Output of a DFT surrogate for possibly hypothetical materials (not simulated directly)

interface of Al0.0625Ga0.9375As0.5625Sb0.4375 with Hg0.3125Cd0.5Mg0.1875S0.875Se0.125 on a (001) GaAs substrate; ML-HSE06 with spin–orbit coupling (remark: this method failed a lab check); ΔE_v (Al0.0625Ga0.9375As0.5625Sb0.4375 relative to Hg0.3125Cd0.5Mg0.1875S0.875Se0.125): 1.59 eV
Ag5AuF2 [I4/mmm, no. 139]; ML-r2SCAN meta-GGA; modulus of rigidity: 21.5 GPa
Cd5F15GaRb2 [P-1, no. 2]; ML-r2SCAN meta-GGA; formation energy: -2.65 eV/atom
O6SnTiZn2 [P2/m, no. 10]; ML-r2SCAN meta-GGA; K_0: 189 GPa
amorphous Si19S59Te22; ML-r2SCAN+rVV10 (remark: a learned potential made the glass); formation energy relative to the pure elements: -0.33 eV/atom
As2Te3(001) with a BaAu2P4(001) overlayer; ML-r2SCAN+rVV10 (remark: this method failed a lab check); interface separation energy: 0.61 J/m²
CaS4Zn3 [Cmc2_1, no. 36], Ca(i) center, under the most favorable growth conditions for the defect; ML-r2SCAN with HSE06 band edges (remark: further charges may be stable); E_form (E_F at midgap): 1.59 eV
Si/Si0.125Ge0.78125Sn0.09375 on Si0.4375Ge0.5625(001); ML-HSE06 with spin–orbit coupling (remark: this method failed a lab check); ΔE_c (Si0.125Ge0.78125Sn0.09375 relative to Si): 0.60 eV